Approximate values from a learned model for known or invented materials.

[ML-r²SCAN+rVV10 with HSE06 band edges] scandium(0001)–indium tantalate (−111) (wolframite type) interface: n-type barrier height = 1.1 eV
[ML-r²SCAN+rVV10 with HSE06 band edges] Cu3Au(111) on SnO(001) (litharge structure): n-type barrier height = -0.3 eV
[ML-r²SCAN+rVV10 with HSE06 band edges] Sn(100) on CdF2(110) (fluorite structure): n-type barrier height = 0.5 eV
[ML-r²SCAN+rVV10 with HSE06 band edges] Rh(111) on C(110) (diamond structure): n-type barrier height = 4.2 eV